Machine-learning estimates (not simulated directly).

| crystal | symmetry | method | plasma frequency ω_p [eV] |
|---|---|---|---|
| Ag5La | Imma, #74 | ML-r2SCAN | 4.15 |
| In3Li6Tl | Pbcm, #57 | ML-r2SCAN | 3.92 |
| Cu14Fe8Ni7Ru2Si | Cmm2, #35 | ML-r2SCAN | 4.07 |
| GeIr5Sr | C2, #5 | ML-r2SCAN | 2.81 |